Estimates for ideal, clean interfaces

At the ML-r2SCAN+rVV10 level, Mo(100) deposited on TiGe₂(111) shows an ideal work of separation of 4.07 J m⁻². At the ML-r2SCAN+rVV10 level, ScPd₃(110) deposited on Cu(100) shows an ideal work of separation of 3.26 J m⁻². At the ML-r2SCAN+rVV10 level, FeCo(110) deposited on CrB₄(101) shows an ideal work of separation of 4.3 J m⁻². At the ML-r2SCAN+rVV10 level, Ba₃As₂O₈(01-12) deposited on AlInP₂(100) [zincblende (110)] shows an ideal work of separation of 1.37 J m⁻². At the ML-r2SCAN+rVV10 level, Sc(0001)/polar orthorhombic hafnia-structured ZrO₂(210) (remark: this method failed a lab check: a work of adhesion's change between two substrates) shows an ideal work of separation of 2.19 J m⁻². According to ML-r2SCAN+rVV10, rhombohedral Al₂O₃(0001) deposited on PbBr₂(001) has an ideal work of separation of 0.89 J m⁻². According to ML-r2SCAN+rVV10, VRh₃(111) deposited on cubic ZnS(110) (remark: this method failed a lab check: work of separation) has an ideal work of separation of 1.93 J m⁻². At the ML-r2SCAN+rVV10 level, Cmcm Nb2B3(010) on I-42m Cu2CdSnTe4(101) (remark: this method failed a lab check: work of separation) shows an ideal work of separation of 2.76 J m⁻². According to ML-r2SCAN+rVV10, MgAu(111) deposited on Hf₅Si₃(0001) has an ideal work of separation of 3.54 J m⁻². At the ML-r2SCAN+rVV10 level, Ca(001)/ZnGa₂O₄(001) (remark: this method failed a lab check: a work of adhesion's change between two substrates) shows an ideal work of separation of 1.8 J m⁻². According to ML-r2SCAN+rVV10, Ta(110)/MoN(10−11) (remark: this method has passed no lab check, and failed one on pairs that react) has an ideal work of separation of 4.62 J m⁻². According to ML-r2SCAN+rVV10, I-43d Y2C3(110) on P4/mmm CoPt(101) has an ideal work of separation of 2.76 J m⁻². According to ML-r2SCAN+rVV10, Hf(0001)/KTaO₃(110) (remark: this method failed a lab check: a work of adhesion's change between two substrates) has an ideal work of separation of 2.29 J m⁻². At the ML-r2SCAN+rVV10 level, Hf₂N₂S(0001) deposited on 4H SiC(0001)A shows an ideal work of separation of 4.07 J m⁻². At the ML-r2SCAN+rVV10 level, Pa-3 PtAs2(100) on Pm-3m Na3OCl(100) shows an ideal work of separation of 1.43 J m⁻². According to ML-r2SCAN+rVV10, TaAs₂(20-1) deposited on Pb(100) has an ideal work of separation of 1.25 J m⁻². According to ML-r2SCAN+rVV10, CaAgP(10-10) deposited on GaAs(111)A has an ideal work of separation of 1.62 J m⁻². According to ML-r2SCAN+rVV10, TaMoN(001) deposited on Ca₂V₂O₇(100) (remark: this method failed a lab check: work of separation) has an ideal work of separation of 2.08 J m⁻². According to ML-r2SCAN+rVV10, Bi(0001) deposited on AlGaAs₂(100) [zincblende (110)] (remark: this method failed a lab check: work of separation) has an ideal work of separation of 0.43 J m⁻². According to ML-r2SCAN+rVV10, P63/m Nb3Se4(10-10) on P63/mmc TiSe(10-10) has an ideal work of separation of 1.07 J m⁻². According to ML-r2SCAN+rVV10, hexagonal Co(10-11) deposited on TiSb₂(112) has an ideal work of separation of 3.04 J m⁻². According to ML-r2SCAN+rVV10, Cu(100) deposited on Zr₃Te(100) has an ideal work of separation of 2.64 J m⁻². At the ML-r2SCAN+rVV10 level, Cmcm CrB(010) on Fm-3m GeTe(100) (remark: this method failed a lab check: work of separation) shows an ideal work of separation of 2.89 J m⁻². At the ML-r2SCAN+rVV10 level, ZnCl₂(100) deposited on CaWO₄(101) shows an ideal work of separation of 0.74 J m⁻². At the ML-r2SCAN+rVV10 level, Al(100) deposited on Po(100) shows an ideal work of separation of 0.83 J m⁻². According to ML-r2SCAN+rVV10, PdCu₃(111) deposited on Sr(10-11) has an ideal work of separation of 2.21 J m⁻². According to ML-r2SCAN+rVV10, NbTe₂(20-1) deposited on Fe₄N(111) has an ideal work of separation of 1.83 J m⁻². According to ML-r2SCAN+rVV10, Ta₂B(001) deposited on Ti₂GaN(0001) has an ideal work of separation of 5.33 J m⁻². According to ML-r2SCAN+rVV10, Ru₇B₃(10-10) deposited on Ni₃Sn₄(20-1) has an ideal work of separation of 3.34 J m⁻². At the ML-r2SCAN+rVV10 level, hexagonal La(0001) deposited on MgWO₄(010) (remark: this method failed a lab check: work of separation) shows an ideal work of separation of 1.16 J m⁻². According to ML-r2SCAN+rVV10, Pt(001)/N-ended Ti₃AlN(111) (remark: this method has passed no lab check, and failed one on pairs that react) has an ideal work of separation of 4.73 J m⁻². According to ML-r2SCAN+rVV10, YbSi₂(11-21) deposited on RhSi(110) has an ideal work of separation of 2.42 J m⁻².